Estimated by a model fitted to DFT

With ML-r2SCAN+rVV10, we obtain for Fm-3m ZrN (100) on top of Pnma SrZnO2 (100) (remark: this method failed a lab check: work of separation) a work of separation (WoS) of 1.3 J/m².
With ML-r2SCAN+rVV10, we obtain for P63/mmc Mo2GaC (10-10) on top of F-43m SiC (110) (remark: this method failed a lab check: work of separation) a work of separation (WoS) of 2.2 J/m².
Calculations on Fm-3m Ni(100) on R-3 BaSnF6(01-12) with ML-r2SCAN+rVV10 (remark: this method failed a lab check: work of separation) yield a work of separation (WoS) of 0.7 J/m².
Calculations on Pmn21 Cu2HgSiS4 (110) on top of 4H SiC (10-10) with ML-r2SCAN+rVV10 yield a work of separation (WoS) of 1.8 J/m².
With ML-r2SCAN+rVV10, we obtain for a Mo (110)/SnO2-ended cubic perovskite-structured BaSnO3 (001) stack (remark: this method failed a lab check: a work of adhesion's change between two substrates) an interfacial cleavage energy of 2.5 J/m².
With ML-r2SCAN+rVV10, we obtain for Fm-3m YB12 (110) on top of R-3 Mo3Te4 (01-12) a work of separation (WoS) of 1.3 J/m².
Calculations on Pnnm PtGe2(110) on Im-3m V(110) with ML-r2SCAN+rVV10 yield a work of separation (WoS) of 3.5 J/m².
Calculations on F-43m NiMnSb (110) on top of Fm-3m Cs2PtCl6 (110) with ML-r2SCAN+rVV10 (remark: this method failed a lab check: work of separation) yield a work of separation (WoS) of 0.9 J/m².